Surrogate-model predictions

We ran surrogate r²SCAN+rVV10 on a film of titanium monoboride (001) on lanthanum fluoride selenide (10-10) (remark: this method failed a lab check: work of separation) and found that its work of separation is 1.6 J/m².
We ran surrogate r²SCAN+rVV10 on Pnma Ni2Ge(100) on P63/mmc MnAs(10-10) and found that its work of separation is 1.9 J/m².
When Pm-3m YMg(110) on F-43m SiGe(110) is calculated with surrogate r²SCAN+rVV10 (remark: this method failed a lab check: work of separation), the work of separation is 2.8 J/m².
We ran surrogate r²SCAN+rVV10 on Pm-3m VTc(110) on Fm-3m ScB12(110) and found that its work of separation is 5.4 J/m².
When a film of Ir3Ge7(100) on PdHg(111) is calculated with surrogate r²SCAN+rVV10, the work of separation is 2.4 J/m².
When a film of copper scandium oxide (11-20) on strontium titanate (110) is calculated with surrogate r²SCAN+rVV10, the work of separation is 1.5 J/m².
We ran surrogate r²SCAN+rVV10 on a film of potassium tetrachloropalladate(II) (100) on barium hydride (001) and found that its work of separation is 0.5 J/m².
When a film of silicon ditelluride (0001) on copper germanium selenide (010) is calculated with surrogate r²SCAN+rVV10 (remark: this method failed a lab check: work of separation), the work of separation is 0.3 J/m².